Formula & Space group & System & Functional & Remark & Result \\
\hline
orthorhombic FeMnSi5 & Imma & (011) slab & ML-BEEF-vdW, on RPBE's structures & - & E_ads of OH (BEEF-vdW) -0.93 eV \\
tetragonal Al2BeY2CaSi2O12 & I4_1/acd & - & ML-r2SCAN & - & ΔEf -3.41 eV/atom \\
triclinic AuZn26MnEr6 & P1 & - & ML-r2SCAN & - & G 41.5 GPa \\
Na2MgNb3B8 & Immm & - & ML-r2SCAN & - & bulk resistivity at room temperature 17.3 μΩ cm \\
monoclinic LuLaLiCsGe2O8 & P2_1 & - & ML-HSE06 & - & estimated band gap 5.54 eV \\
TaMn2NbGa2O12 & P-1 & - & ML-r2SCAN & without LO-TO splitting & maximum zone-center phonon frequency (no LO-TO splitting) 848 1/cm \\
junction between PbHfxGe1−xO3 (x = 0.5) and SrZrxHf1−xO3 (x = 0.75) grown on Ba0.5Ca0.5ZrO3(001) & - & - & an ML model of a dielectric-dependent hybrid with spin–orbit coupling & this method failed a lab check & valence-band offset (first layer minus the second layer) 1.13 eV \\
Ti0.39Hf0.33Al0.28Ox glass & - & - & ML-r2SCAN+rVV10 & a learned potential made the glass & Young's modulus of elasticity 141 GPa \\